LaZr3PdAu [P1]
functional: ML-DFT (r2SCAN)
transverse contraction ratio: 0.35

Ca4NP2 [I-42d, No. 122]
functional: ML-r2SCAN+rVV10
transverse contraction ratio: 0.28

Y6PGa2 [P-62m]
functional: ML-DFT (r2SCAN)
transverse contraction ratio: 0.26

CoFe(AsO4)2 [P21/m]
functional: ML-r2SCAN+U
transverse contraction ratio: 0.20

Zr2Al2Ni18SnB [P4/mmm]
functional: ML-DFT (r2SCAN)
transverse contraction ratio: 0.30

PtAu [P4/nmm, No. 129]
functional: ML-DFT (r2SCAN)
transverse contraction ratio: 0.41

Sc2PdGe [P21/m, No. 11]
functional: ML-DFT (r2SCAN)
transverse contraction ratio: 0.29

SrAg4Sn12 [Im-3, No. 204]
functional: ML-DFT (r2SCAN)
transverse contraction ratio: 0.36